Values estimated by a neural network for real and hypothetical materials.

We ran ML-DFT-r2SCAN on CoZrW glass (atomic ratio Co:Zr:W = 76:12:12) (remark: a learned potential made the glass) and found that its dens. is 10.15 g/cm³.
We ran ML-r2SCAN+rVV10 on Sc–La–O glass (34.8 at.% Sc, 5.2 at.% La and 60 at.% O) (remark: a learned potential made the glass) and found that its dens. is 4.29 g/cm³.
We ran ML-r2SCAN+rVV10 on amorphous Zr43Sr31Al26 oxide (remark: a learned potential made the glass) and found that its dens. is 4.52 g/cm³.
We ran ML-r2SCAN+rVV10 on amorphous P57Al26Sn9Hf8 oxide (remark: a learned potential made the glass) and found that its dens. is 3.27 g/cm³.